At the ML-r²SCAN+rVV10 level, Re-terminated rhenium diboride-structured ReB₂(0001) with a Cu(111) overlayer shows an interfacial distance of 2.21 Å. At the ML-r2SCAN meta-GGA level, Tm₂Sm₄Te₁₂S₃O₄₂ [P1̄, no. 2] shows an elastic stiffness C66 of 29.8 GPa. At the ML-r2SCAN meta-GGA level, VNiFe [Cmcm] shows an average interband ε₂ between 800 and 2500 nm of 42.1. According to ML-r2SCAN meta-GGA, AlZnMg₂Sr [P3m1, no. 156] has a Poisson's ratio (μ) of 0.259. According to ML-r2SCAN meta-GGA, AuMo₄Al₃Ti₃Y [Amm2, no. 38] has a R at λ = 450 nm of 54.8 %. According to ML-r2SCAN meta-GGA, AlIr₃Sr₂Si₄ [P4̄m2, no. 115] has a lowest plasmon energy ħω_pl of 17.2 eV. According to ML-r2SCAN meta-GGA, Li6MoN4 [P42/nmc] has a Debye temperature from the mean lattice vibrational frequency of 852 K. At the ML-r²SCAN+U level, Cu₂VO₅H [P2₁2₁2₁, no. 19] shows a V/N of 10.8 Å³/atom. At the ML-r2SCAN meta-GGA level, Sn₆CoTm₂ [Cmmm, no. 65] shows a C_abs/V of a small sphere in water (700–1350 nm) of 4.72 μm²/μm³. According to ML-r²SCAN+rVV10 shifted to the HSE06 gap, TaAg₂SbO₆ [Pbca, no. 61] has a n_c(589 nm) of 2.19. At the ML-r²SCAN with spin–orbit coupling level, AlGaZnTeS₃ [P1, no. 1] shows a r²SCAN energy gap with spin-orbit interaction of 2.47 eV. According to ML-r2SCAN meta-GGA, PdCu₃Fe₂Er [I4̄2m, no. 121] has an A_U of 0.30.